Output of a DFT surrogate for known or invented materials:

With ML-r2SCAN, we obtain for the neutral point defect V_Yb in YbPdH3 (Pm-3m, no. 221) (under ytterbium-rich conditions) a defect formation energy of 3.03 eV. With ML-r²SCAN with HSE06 band edges, we obtain for interstitial H in Al2Mo3O12 (Pbcn) (remark: further charges may be stable) a transition level above valence band (+1/0) of 3.77 eV.